Estimated by a model fitted to DFT

monoclinic HfO2, Na incorporated on the Hf sublattice complexed with Sr incorporated on the Hf sublattice by ML-estimated HSE (remark: shallow levels aren't counted) -> (-1/-3) defect level above the top of the valence band 1.6 eV